Si₂₁.₇Al₁₂.₃Ca₂.₂O₆₃.₉ glass by ML-r²SCAN+rVV10 (remark: a learned potential made the glass) → Young's modulus 78 GPa
GeSbSe glass (atomic ratio Ge:Sb:Se = 32:16:52) by ML-r²SCAN+rVV10 (remark: a learned potential made the glass) → Young's modulus 25 GPa
amorphous S50Hf50 oxide by ML-r²SCAN+rVV10 (remark: a learned potential made the glass) → Young's modulus 69 GPa
amorphous Zn78Sr22 oxynitride with 49% N by ML-r²SCAN+rVV10 (remark: a learned potential made the glass) → Young's modulus 77 GPa
AgGeSiS glass (atomic ratio Ag:Ge:Si:S = 11:16:7:66) by ML-r²SCAN+rVV10 (remark: a learned potential made the glass) → Young's modulus 22 GPa
PtNbB glass (atomic ratio Pt:Nb:B = 38:14:48) by ML-r²SCAN (remark: a learned potential made the glass; the modulus is about 15% above a fully relaxed glass's) → Young's modulus 159 GPa
CaSiH glass (atomic ratio Ca:Si:H = 7:71:22, density 2.137 g/cm³) by ML-r²SCAN+rVV10 (remark: a learned potential made the glass) → Young's modulus 81 GPa
Sn–Ta–O–N glass (28.2 at.% Sn, 6.2 at.% Ta, 53.2 at.% O and 12.5 at.% N) by ML-r²SCAN+rVV10 (remark: a learned potential made the glass) → Young's modulus 112 GPa
HfZrB glass (atomic ratio Hf:Zr:B = 90:8:2) by ML-r²SCAN (remark: a learned potential made the glass; the modulus is about 15% above a fully relaxed glass's) → Young's modulus 85 GPa
amorphous Zn83Sr17 oxynitride with 77% N by ML-r²SCAN+rVV10 (remark: a learned potential made the glass) → Young's modulus 78 GPa
Si₁₆.₅Nb₁₀.₁Ti₅.₁O₆₈.₄ glass by ML-r²SCAN+rVV10 (remark: a learned potential made the glass) → Young's modulus 63 GPa
AlAsTe glass (atomic ratio Al:As:Te = 35:35:30) by ML-r²SCAN+rVV10 (remark: a learned potential made the glass) → Young's modulus 40 GPa
GeSbTeSe glass (atomic ratio Ge:Sb:Te:Se = 50:20:18:12) by ML-r²SCAN+rVV10 (remark: a learned potential made the glass) → Young's modulus 39 GPa
CoZrSi glass (atomic ratio Co:Zr:Si = 69:16:15) by ML-r²SCAN (remark: a learned potential made the glass; the modulus is about 15% above a fully relaxed glass's) → Young's modulus 152 GPa
amorphous Sb28Ge33P7Te32 by ML-r²SCAN+rVV10 (remark: a learned potential made the glass) → Young's modulus 33 GPa
NbMoB glass (atomic ratio Nb:Mo:B = 80:7:13) by ML-r²SCAN (remark: a learned potential made the glass; the modulus is about 15% above a fully relaxed glass's) → Young's modulus 128 GPa